Estimates, from a fitted model

# ML-estimated thermal conductivity κ [W/(cm K)]; ML-estimated CTE [ppm/K]; ML-estimated volume per atom [Å³/atom]; ML-estimated shear modulus μ [GPa]; ML-estimated formation enthalpy [eV atom⁻¹]
Ba$_{0.8}$Mg$_{0.2}$Te = 0.0132 16.0 38.7 18.0 -1.8
Ce$_{0.1}$Ga$_{0.9}$O = 0.0465 7.0 14.24 49.2 -2.2
orthorhombic CaPbO$_{3}$ = 0.0225 11.4 13.57 59 -2.0
Rb$_{2}$Mo$_{6}$Se$_{5.7}$Te$_{0.3}$ = 0.0138 22.8 24.3 16.9 -0.76
Y$_{5}$Si$_{2.41}$Ge$_{0.59}$ = 0.0174 11.0 24.3 54 -0.9
CrI$_{3}$O$_{9}$ = 0.0178 20.4 14.46 25.0 -0.66
EuSi$_{0.01}$Ni$_{2.99}$P$_{0.48}$ = 0.141 13.4 14.45 51 -0.53
BaNd$_{2}$Se$_{4}$ = 0.0119 13.1 28.8 27.7 -2.2
trigonal K$_{3}$Lu$_{2}$I$_{6}$Cl$_{3}$ (P$\bar{3}$m1) = 0.0063 28.1 38.0 7.3 -1.9
IBr$_{3}$ = 0.0076 43.5 35.4 5.3 -0.16
Bi$_{6}$MoO$_{12}$ = 0.0097 13.4 15.60 30.3 -1.4
Sc$_{1.1}$Yb$_{0.9}$Si$_{2}$O$_{7}$ = 0.050 4.0 11.99 70 -3.5
Nd$_{2}$Mg$_{2}$Pd$_{6}$S$_{11}$ = 0.0159 11.5 19.12 32.3 -1.1
KZr$_{2}$Te$_{6}$ = 0.076 18.8 32.5 14.3 -0.9
MnCr$_{2}$Te$_{4}$ = 0.0163 12.1 24.8 24.4 -0.43
CsLuTe2 = 0.0129 17.8 37.8 17.7 -1.5